Estimated by a model fitted to DFT

ML-predicted r2SCAN+rVV10 predicts that fcc Rh(111) on top of monoclinic BiS2(10-1) (remark: this method failed a lab check: work of separation) has a work of separation of 2.45 J/m².
ML-predicted r2SCAN+rVV10 predicts that orthorhombic CaTi2O4(021) on top of orthorhombic CaAg(001) has a work of separation of 2.08 J/m².
ML-predicted r2SCAN+rVV10 gives C2/m AlNbO4(001) on P21/c Ba2Bi2O5(100) a work of separation of 0.74 J/m².
ML-predicted r2SCAN+rVV10 predicts that Al3Sc(111) on KBr(110) (rock salt structure) (remark: this method failed a lab check: a work of adhesion's change between two substrates) has a work of separation of 0.39 J/m².
ML-predicted r2SCAN+rVV10 predicts that monoclinic HfZrO4(001) [ferroelectric hafnia (100)] on top of half-Heusler LiZnN(110) has a work of separation of 1.26 J/m².
ML-predicted r2SCAN+rVV10 gives cubic ScPt3(111) on top of cubic CdF2(111) (remark: this method failed a lab check: work of separation) a work of separation of 1.27 J/m².
ML-predicted r2SCAN+rVV10 gives cubic ZrIr3(111) on top of cubic Li3Sb(111) (remark: this method failed a lab check: work of separation) a work of separation of 1.79 J/m².
ML-predicted r2SCAN+rVV10 gives bcc Ra(110) on top of tetragonal CoGa3(001) a work of separation of 1.99 J/m².
ML-predicted r2SCAN+rVV10 gives cubic LaMg(100) on top of orthorhombic Nb2C(011) a work of separation of 2.34 J/m².
ML-predicted r2SCAN+rVV10 gives B27-TiB(101) on top of α-Ga(001) a work of separation of 3.59 J/m².
ML-predicted r2SCAN+rVV10 predicts that α-Ga(001) on top of cubic BaO(100) (remark: this method failed a lab check: work of separation) has a work of separation of 0.82 J/m².
ML-predicted r2SCAN+rVV10 predicts that tetragonal TiAlN2(001) [rock salt (100)] on top of orthorhombic NiGe(101) has a work of separation of 2.54 J/m².
ML-predicted r2SCAN+rVV10 gives Pnma Ca2Si(100) on Pnma Rb2ZnCl4(011) a work of separation of 0.52 J/m².
ML-predicted r2SCAN+rVV10 gives I4/mcm Ta2Si(211) on Fm-3m Pd(100) a work of separation of 4.86 J/m².
ML-predicted r2SCAN+rVV10 predicts that β-Mo2N(001) on top of cubic K2SnCl6(100) (remark: this method failed a lab check: work of separation) has a work of separation of 0.57 J/m².
ML-predicted r2SCAN+rVV10 gives tetragonal CuAu(110) on top of orthorhombic LaAsTe(001) (remark: this method failed a lab check: work of separation) a work of separation of 1.43 J/m².
ML-predicted r2SCAN+rVV10 predicts that cubic ZrOS(110) on top of cubic CdTe(110) has a work of separation of 0.41 J/m².
ML-predicted r2SCAN+rVV10 gives cubic LaSn3(110) on top of fcc Al(111) a work of separation of 1.25 J/m².
ML-predicted r2SCAN+rVV10 gives tetragonal RbAgO(110) on top of fergusonite GdNbO4(010) a work of separation of 0.48 J/m².
ML-predicted r2SCAN+rVV10 gives I4/mmm Pt2Si(100) on Fm-3m Al(111) a work of separation of 3.04 J/m².
ML-predicted r2SCAN+rVV10 predicts that tetragonal Mn2Au(001) on top of rhombohedral La2GeI2(0001) (remark: this method failed a lab check: work of separation) has a work of separation of 0.42 J/m².
ML-predicted r2SCAN+rVV10 predicts that Cu3Au(111) on top of C49-structured HfSi2(111) (remark: this method has passed no lab check, and failed one on pairs that react) has a work of separation of 2.67 J/m².
ML-predicted r2SCAN+rVV10 gives cubic Xe(110) on top of SnSe(010) [Cmcm] a work of separation of 0.16 J/m².
ML-predicted r2SCAN+rVV10 predicts that Pm-3m MgAg(111) on P63/mmc Zr(10-10) has a work of separation of 2.54 J/m².